At the ML-HSE level, the (010) facet of GaB3N4 [Pmn21] (from the bulk band edges) shows an ionization potential of 6.83 eV. According to ML-r²SCAN, the (001) facet of MgSi3S2 [P1] (from the bulk band edges) has an ionization potential of 5.10 eV. At the ML-r²SCAN level, the (001) facet of CaHfN2 [P4/nmm] (from the bulk band edges) shows an ionization potential of 2.97 eV. According to ML-HSE, the (001) facet of Ca4B2ON4 [Cmce] (from the bulk band edges) has an ionization potential of 5.15 eV. According to ML-r2SCAN+U, the (110) facet of Na2TiGeO4 [Pc] (from the bulk band edges) has an ionization potential of 4.91 eV. According to ML-HSE, the (10-12) facet of CsP3O6(SeO3)2 [P-3m1] (from the bulk band edges) has an ionization potential of 8.78 eV. At the ML-r²SCAN level, the (311) facet of Ca2AlTaO6 [Fm-3m] (from the bulk band edges) shows an ionization potential of 5.97 eV. At the ML-HSE level, the (001) facet of AgZn2InSe4 [I-42m] (from the bulk band edges) shows an ionization potential of 5.79 eV. According to ML-HSE, the (010) facet of BaMgS2 [Fdd2] (from the bulk band edges) has an ionization potential of 5.68 eV. According to ML-HSE, the (010) facet of Si3Ag6TeSe2S6 [Cmc21] (from the bulk band edges) has an ionization potential of 6.04 eV. At the ML-HSE level, the (10-10) facet of Y3WO6(BO3) [P63] (from the bulk band edges) shows an ionization potential of 8.64 eV. According to ML-r2SCAN+U, the (010) facet of La2CuFeO6 [P21/c] (from the bulk band edges) has an ionization potential of 5.70 eV.